Estimates, from a fitted model

# ML-estimated static relative permittivity; ML-estimated Debye temperature [kelvins]; ML-estimated rigidity [GPa]; ML-estimated band gap [eV]; ML-estimated coefficient of linear thermal expansion [10⁻⁶/K]
Co1 Mn1 O5 Tm2, 17 382 65 2.34 10.1
Na3Sb0.8Ge0.2B0.059S4.089, 11 228 9.9 2.64 29.8
Ge1 O14 Ta3 Yb3, 20 432 78 4.36 6.5
Ba0.76Sr0.24TiO3, 480 431 78 3.37 9.6
CaZrSi3O9, 8 617 62 6.71 1.9
Mg1 O8 P2 Zr1, 9 596 63 5.96 4.9
Cs2 Ga1 Nd1 O12 Ti4, 55 427 56 3.38 9.6
Fe1 O6 Re1 Te1, 13 298 30.8 2.45 12.7
La6 O13 Zn4, 27 382 56 3.98 12.3
Ba6HoTa3CO17, 22 340 50 4.39 10.7
Li12EuPdW3O18, 14 455 54 2.38 15.9
Lu3 O15 Sc5 W1, 24 474 81 3.89 8.5
Na2Sr2V4Pb3O16, 18 303 27.7 3.03 16.4
KH3S2O6, 5.4 278 9.2 6.60 35.3
K3Rb6AlSn3As8, 11 164 9.4 0.99 26.9
CaIF, 8 207 15.1 6.21 25.1
K1 O2 Sb1, 9 243 15.6 2.88 23.7
Al2 Ca3 O9 W1, 21 619 99 3.64 9.9
Ge3 O9 Sr1 Zr1, 10 430 42.6 5.16 2.4
ZnPBiO (space group R-3m), 26 206 25.3 0.73 13.3
Br1 Fe6 Na2 O10 Rb1, 11 379 30.9 1.88 13.4
Ga1 O1, 7.8 375 38.1 3.39 7.7
Sc0.4In0.6N, 22 449 73 2.17 6.9
Ga2YBr9, 5.7 130 6.1 4.19 24.7
Ba1 H3 O5 P1, 7.8 335 20.0 7.02 20.5
O9Sr3Ta2Zn, 32 364 64 4.47 9.8
Cl2 O1 Se2, 6.4 159 7.2 2.38 30.1
Cl2 Mg1 O2 Sr2, 11 373 38.5 5.61 16.7
Co6Sb6S17, 24 267 24.9 1.12 14.4
Sr6ZrSiBi6O19, 32 295 33.6 3.31 11.5
Ba2YTa0.95Nb0.05Ce0.016O6.032, 37 442 87 4.29 6.7
PbSn0.49Ti0.51O3, 800 312 53 3.22 9.3